A fitted model's guesses for materials that may not exist.

Pd (111)/1L ZrS2 junction by ML-r2SCAN+rVV10 with HSE06 band edges (remark: this method failed a lab check) → barrier height Φ_Bn 0.62 eV
NbS2/1L GaSe junction by ML-r2SCAN+rVV10 with HSE06 band edges (remark: this method failed a lab check) → barrier height Φ_Bn 2.46 eV